These calculated values have been blurred a little, so none is exact.

The entry for a defect pair of nitrogen substituting for oxygen and germanium substituting for aluminum in alpha-Al2O3 records the approximate HSE metastable (2+/3+) CTL below the CBM as 7.49 eV.
Result for a vacancy of Si next to interstitial O in β-Si3N4 (P63/m) (remark: v_Si–O_i(0) can rearrange into a lower defect; v_Si–O_i can rearrange into a lower defect), approximate HSE level, metastable (0/1+) CTL below the CBM: about 4.9 eV.
The approximate HSE number for the metastable (1-/0) CTL below the CBM of a defect pair of sulfur at a substitutional site and nitrogen at a substitutional site in C (Fd-3m) (remark: N_C–S_C(-1) has rearranged away from the named sites) is about 1.50 eV.
What does approximate HSE give for the metastable (2-/1-) CTL below the CBM of a defect pair of a missing germanium atom and arsenic substituting for germanium in rutile GeO2 (remark: As_Ge–v_Ge can rearrange into a lower defect)? 1.9 eV.
Entry for a defect pair of a missing oxygen atom and silicon substituting for lanthanum in hexagonal La2O3 (P-3m1): approximate HSE metastable (0/1+) CTL below the CBM = 0.81 eV.
For C on Al's site next to interstitial H in α-Al2O3 (R-3c), we find the approximate HSE metastable (1-/0) CTL below the CBM to be 2.0 eV.
The approximate HSE result for the metastable (2-/1-) CTL below the CBM of strontium substituting for hafnium in baddeleyite-type HfO2 is about 4.69 eV.
In the case of P on Si's site next to a vacancy of O in HfSiO4 (I41/amd), the metastable (0/1+) CTL below the CBM from approximate HSE is about 1.35 eV.
Next is a defect pair of a missing magnesium atom and nitrogen substituting for oxygen in MgO (Fm-3m) (remark: N_O–v_Mg can rearrange into a lower defect), where approximate HSE puts the metastable (1-/0) CTL below the CBM at about 5.14 eV.
Turning to P on Si's site next to interstitial H in diamond cubic Si (Fd-3m), the approximate HSE metastable (1+/2+) CTL below the CBM amounts to 0.78 eV.
Approximate HSE metastable (0/1+) CTL below the CBM for strontium substituting for zirconium in baddeleyite (ZrO2) (remark: the host may rearrange around Sr_Zr(0)): about 5.2 eV.
The predicted metastable (2-/1-) CTL below the CBM for a defect pair of lithium substituting for aluminum and calcium substituting for aluminum in wurtzite AlN, using approximate HSE, is 3.76 eV.
Density functional theory with approximate HSE puts the metastable (3+/4+) CTL below the CBM for N on O's site next to W on In's site in InGaZnO4 (P2/m, an ordered alloy) at about 0.80 eV.
